- Y5V2O2 [#74]: ML-DFT-PBEsol Young's modulus E 106 GPa
- Cr2PtRh [P4/mmm]: ML-DFT-r2SCAN Young's modulus E 312 GPa